Surrogate-model predictions

Hf(10-11)/LiZn(111) by ML-estimated r²SCAN+rVV10 => ideal work of separation 2.05 J m-2